Estimates for ideal, clean interfaces

## Mo<sub>3</sub>Ga(100) on top of MoB(001)
ML-predicted r2SCAN+rVV10 results
work of separation W<sub>sep</sub>: 4.67 J/m^2

## Pm-3m TbZn(110) on R-3m RbHoS2(10-14)
ML-predicted r2SCAN+rVV10 results
remark: this method failed a lab check: work of separation
work of separation W<sub>sep</sub>: 1.29 J/m^2

## Fm-3m Pd(100) on P21/m In6S7(001)
ML-predicted r2SCAN+rVV10 results
remark: this method failed a lab check: work of separation
work of separation W<sub>sep</sub>: 1.96 J/m^2

## TiN(100) on top of YIr<sub>2</sub>(110)
ML-predicted r2SCAN+rVV10 results
work of separation W<sub>sep</sub>: 2.58 J/m^2

## TiRe(100) on top of RbTbSe<sub>2</sub>(0001)
ML-predicted r2SCAN+rVV10 results
remark: this method failed a lab check: work of separation
work of separation W<sub>sep</sub>: 0.62 J/m^2

## MgCN<sub>2</sub>(01-12) on top of tetragonal GeO<sub>2</sub>(110)
ML-predicted r2SCAN+rVV10 results
work of separation W<sub>sep</sub>: 0.73 J/m^2

## Ba<sub>3</sub>P<sub>2</sub>O<sub>8</sub>(0001) on top of K<sub>3</sub>P(10-10)
ML-predicted r2SCAN+rVV10 results
work of separation W<sub>sep</sub>: 0.79 J/m^2

## LaLuO<sub>3</sub>(001) on top of LaOF(100)
ML-predicted r2SCAN+rVV10 results
work of separation W<sub>sep</sub>: 1.3 J/m^2

## Pd<sub>20</sub>Te<sub>7</sub>(01-12) on top of Sr<sub>2</sub>ZnN<sub>2</sub>(001)
ML-predicted r2SCAN+rVV10 results
remark: this method failed a lab check: work of separation
work of separation W<sub>sep</sub>: 1.26 J/m^2

## Ni(001)–Sn-ended SrSnO<sub>3</sub>(010) interface
ML-predicted r2SCAN+rVV10 results
remark: this method failed a lab check: a work of adhesion's change between two substrates
work of separation W<sub>sep</sub>: 2.3 J/m^2

## V(110)–WSi<sub>2</sub>(001) interface
ML-predicted r2SCAN+rVV10 results
remark: this method has passed no lab check, and failed one on pairs that react
work of separation W<sub>sep</sub>: 4.81 J/m^2

## P2/c InTaO4(010) on P-3m1 MgI2(0001)
ML-predicted r2SCAN+rVV10 results
work of separation W<sub>sep</sub>: 0.31 J/m^2